Values estimated by a neural network for known or invented materials.

When orthorhombic CdSrB2O5 (Pbca) is calculated with ML-DFT-r2SCAN, the mean longitudinal polar phonon is 51.8 meV.